Surrogate-model predictions for possibly hypothetical materials (not first-principles results):

Si$_{26.4}$Y$_{4.6}$Sr$_{2.5}$La$_{1.8}$O$_{64.8}$ glass
functional: ML-r2SCAN
remark: a learned potential made the glass
estimated gap with tail states: 4.59 eV

(001) Co4 Ir5 surface [Immm, no. 71]
functional: ML-RPBE
E$_{ad}$ of H using RPBE: -0.40 eV

Al1 P4 Sc3 [I-42m, no. 121], temperature: 300
functional: ML-r²SCAN+rVV10
mean κ$_{lat}$ at 300 K with no phonon–isotope scattering (r2SCAN phonon BTE): 16.0 W m⁻¹ K⁻¹

(100) As1 K3 Se3 surface [P2$_{1}$3, no. 198]
functional: ML-r²SCAN+rVV10
valence band maximum below the vacuum level: 4.12 eV

La5 Mg2 Pd3 Rh14 Ru6 [R3m, no. 160]
functional: ML-r2SCAN
ħω_p: 2.90 eV

interface of Ge with Cd$_{x}$Mg$_{1-x}$Se (x = 0.6875) (substrate: InP(001))
functional: ML-HSE06 + spin-orbit coupling
remark: this method failed a lab check
barrier height for holes going from Ge to Cd$_{0.6875}$Mg$_{0.3125}$Se: 1.61 eV

Ni3CuSr6 [I4/mmm]
functional: ML-r²SCAN, quasi-harmonic to first order
mean linear thermal expansion coefficient at 300 K from r2SCAN: 17.6 ×10⁻⁶ K⁻¹

Ca2N on diamond(110)
functional: ML-r2SCAN
interfacial energy: 3.82 J m-2